Surrogate-model predictions

Formula & Functional & Remark & Work of separation [J/m²] \\
\hline
Pt(100)/CaPtO$_{3}$(011) & ML-predicted r²SCAN+rVV10 & this method failed a lab check: work of separation & 2.47 \\
Pm-3m YPt3(100) on I41md NbAs(103) & ML-predicted r²SCAN+rVV10 & - & 3.13 \\
Be(0001)/NbC(100) & ML-predicted r²SCAN+rVV10 & - & 2.16 \\
TaSi$_{2}$(0001)/Fe(110) & ML-predicted r²SCAN+rVV10 & - & 5.04 \\